Estimates for ideal, clean interfaces

{"formula": "PbFCl-type LaSF(001) grown on cubic Ca3SnO(110)", "xc": "surrogate r²SCAN+rVV10", "work of separation [J/m²]": 0.78}
{"formula": "cubic Ti2C(100) grown on cubic CdSe(100)", "xc": "surrogate r²SCAN+rVV10", "remark": "this method failed a lab check: work of separation", "work of separation [J/m²]": 2.41}
{"formula": "hexagonal Nb3S4(10-10) grown on cubic TaN(100)", "xc": "surrogate r²SCAN+rVV10", "work of separation [J/m²]": 1.88}
{"formula": "face-centered cubic Rh(100) grown on kesterite-type Cu2ZnSnS4(001)", "xc": "surrogate r²SCAN+rVV10", "remark": "this method failed a lab check: work of separation", "work of separation [J/m²]": 2.19}
{"formula": "orthorhombic Fe3Al2Si4(010) grown on monoclinic ZrTe3(001)", "xc": "surrogate r²SCAN+rVV10", "work of separation [J/m²]": 1.42}
{"formula": "Mg-terminated cubic perovskite-structured KMgF3(001) with an Al3Sc(111) overlayer", "xc": "surrogate r²SCAN+rVV10", "remark": "this method failed a lab check: a work of adhesion's change between two substrates", "work of separation [J/m²]": 0.57}
{"formula": "Pm-3m SrHg(100) on Fm-3m LaSb(100)", "xc": "surrogate r²SCAN+rVV10", "work of separation [J/m²]": 0.98}
{"formula": "cubic LiZn(111) grown on t-HfO2(101)", "xc": "surrogate r²SCAN+rVV10", "remark": "this method failed a lab check: work of separation", "work of separation [J/m²]": 1.05}
{"formula": "face-centered cubic Pd(100) grown on cubic Ti2C(111)", "xc": "surrogate r²SCAN+rVV10", "work of separation [J/m²]": 5.66}
{"formula": "cubic TiN(100) grown on cubic K2O(111)", "xc": "surrogate r²SCAN+rVV10", "remark": "this method failed a lab check: work of separation", "work of separation [J/m²]": 0.33}
{"formula": "Re(0001) on Ti-ended Ti2SnC(0001) (211 MAX structure)", "xc": "surrogate r²SCAN+rVV10", "remark": "this method has passed no lab check, and failed one on pairs that react", "work of separation [J/m²]": 5.24}
{"formula": "tetragonal Ta5Si3(110) grown on body-centered cubic V(110)", "xc": "surrogate r²SCAN+rVV10", "work of separation [J/m²]": 4.97}